Surrogate-model predictions

At the ML-predicted DFT-HSE06 level, a pair made of a Cd-on-C substitution and a vanadium-on-Si substitution in 4H-CSi shows a binding energy (positive if they attract) (Cd_C(+1) + vanadium_Si(+1) → Cd_C–vanadium_Si(+2)) of 1.08 eV. At the surrogate DFT-HSE06 level, the Li-Se pair (Li_Zn–Se_O) in monoclinic GaInO4Zn [P2/m] (ordered alloy) (remark: shallow levels aren't counted) shows a transition level above valence band (+3/+1) of 1.03 eV. According to surrogate DFT-HSE06, the Na-H pair (Na_Hf–H_i) in ferroelectric orthorhombic HfO2 (remark: shallow levels aren't counted) has a transition level below conduction band (+1/0) of 5.31 eV. According to surrogate DFT-HSE06, migration of the Au interstitial in InP (q = -1) has a migration barrier of 0.87 eV. According to surrogate DFT-r2SCAN, migration of the As interstitial in zinc-blende SZn (q = +1) has a migration barrier of 0.8 eV. According to ML-predicted DFT-HSE06, As on Si's site next to Sr on Si's site in alpha-quartz SiO2 [P3221] has a binding energy (positive if they attract) (As_Si(+1) + Sr_Si(0) → As_Si–Sr_Si(+1)) of 1.11 eV. At the ML-estimated DFT-HSE06 level, the vacancy-Ni pair (V_N–Ni_i) in GaN (remark: shallow levels aren't counted) shows a transition level above valence band (+3/+2) of 0.27 eV. According to ML-estimated DFT-HSE06, the Al-Cu pair (Al_i–Cu_i) in corundum (Al2O3) has a binding energy (positive if they attract) (Al_i(+3) + Cu_i(+1) → Al_i–Cu_i(+4)) of -0.69 eV. According to estimated DFT-HSE06, Ag on Si's site next to Ge on Si's site in diamond cubic Si [Fd-3m] has a binding energy (positive if they attract) (Ag_Si(0) + Ge_Si(0) → Ag_Si–Ge_Si(0)) of 0.11 eV. At the surrogate DFT-HSE06 level, migration of the Ga interstitial in β-N4Si3 (q = -1) shows a migration barrier of 0.22 eV. At the estimated DFT-HSE06 level, N on O's site next to Si on O's site in HfZrO4 [Pc] (an ordered alloy) shows a binding energy (positive if they attract) (between neutral defects) of 2.62 eV. According to surrogate DFT-HSE06, the K-K pair (K_Ge–K_i) in zinc-blende Si0.5Ge0.5 (ordered alloy) (remark: shallow levels aren't counted) has a transition level above valence band (-1/-2) of 0.73 eV. According to ML-predicted DFT-r2SCAN, Sr migration by the vacancy mechanism in Ga2O3 [C2/m] (β-phase, on Ga's site, paired with a vacancy of Ga, charge -4) has a migration barrier of 2.34 eV. According to ML-DFT-HSE06, the Be-H pair (Be_Zr–H_i) in baddeleyite (O2Zr) (remark: shallow levels aren't counted) has a transition level below conduction band (+2/+1) of 4.77 eV. At the ML-predicted DFT-HSE06 level, the Cd-In pair (Cd_Hf–In_Hf) in tetragonal HfO4Si [I4_1/amd] (remark: shallow levels aren't counted) shows a transition level above valence band (0/-1) of 0.61 eV. According to ML-estimated DFT-HSE06, the Al-Fe pair (Al_Mg–Fe_i) in MgO has a binding energy (positive if they attract) (Al_Mg(+1) + Fe_i(+2) → Al_Mg–Fe_i(+3)) of -0.65 eV. According to surrogate DFT-HSE06, the Ge-Zr pair (Ge_Sc–Zr_Sc) in bixbyite O3Sc2 has a binding energy (positive if they attract) (Fermi level at the conduction band's bottom) of 0.16 eV. According to ML-predicted DFT-HSE06, the I-Mn pair (I_O–Mn_In) in bixbyite In2O3 [Ia-3] has a binding energy (positive if they attract) (between neutral defects) of 0.48 eV. According to ML-predicted DFT-HSE06, the Ca-Na pair (Ca_Al–Na_i) in AlN has a binding energy (positive if they attract) (between neutral defects) of 5.36 eV. At the ML-estimated DFT-HSE06 level, the Re-Y pair (Re_Cu–Y_Cu) in cuprite Cu2O shows a binding energy (positive if they attract) (Re_Cu(+1) + Y_Cu(+1) → Re_Cu–Y_Cu(+2)) of 0.09 eV. At the ML-predicted DFT-HSE06 level, interstitial Cu next to interstitial H in alpha-quartz GeO2 [P3121] shows a binding energy (positive if they attract) (Cu_i(+1) + H_i(+1) → Cu_i–H_i(+2)) of -0.58 eV. According to ML-estimated DFT-r2SCAN, Cl migration by the vacancy mechanism in BeO [P63mc] (wurtzite, on O's site, paired with a vacancy of O, charge +3) has a migration barrier of 2.65 eV. At the estimated DFT-HSE06 level, migration of the P interstitial in AsGa (q = 0) shows a migration barrier of 0.66 eV. At the ML-estimated DFT-r2SCAN level, migration of the Se interstitial in ordered zinc-blende In0.5Ga0.5As (q = +1) shows a migration barrier of 0.73 eV.